Estimates for ideal, clean interfaces

Al(001) bonded to LaAlO3(10−14) (rhombohedral perovskite type)
functional: estimated r2SCAN+rVV10
remark: this method failed a lab check: a work of adhesion's change between two substrates
ideal work of separation (W_sep): 1.27 J/m2

cubic NiAl(111) deposited on cubic Li2Te(111)
functional: estimated r2SCAN+rVV10
remark: this method failed a lab check: work of separation
separation work: 1.01 J/m2